{"compound": "Ti3NbN", "space_group": "Pm-3m", "system": "(100) surface", "method": "ML-r2SCAN", "vacuum work function [eV]": 3.71}